gillespite-type SrCrSi4O10 by ML-r²SCAN+U shifted to the HSE06 gap => Abbe number 55.9
C8H19AlCl2P2 in I4/mmm by ML-r²SCAN+rVV10 shifted to the HSE06 gap => Abbe number 44.7
monoclinic Zn2CoTa2O8 in C2/c, no. 15 by ML-r²SCAN+U shifted to the HSE06 gap => Abbe number 31.7
orthorhombic lithium cyanide in Pmmn, no. 59 by ML-r²SCAN shifted to the HSE06 gap => Abbe number 47.2
orthorhombic Li3AgTe2 in Ibam, no. 72 by ML-r²SCAN shifted to the HSE06 gap => Abbe number 9.8
monoclinic UCrO6 in P21/c, no. 14 by ML-r²SCAN shifted to the HSE06 gap => Abbe number 16.2
monoclinic Li3(TiS3)(SH) in P21/m, no. 11 by ML-r²SCAN+rVV10 shifted to the HSE06 gap => Abbe number 10.6
triclinic RbSbF5 in P1, no. 1 by ML-r²SCAN+rVV10 shifted to the HSE06 gap => Abbe number 44.2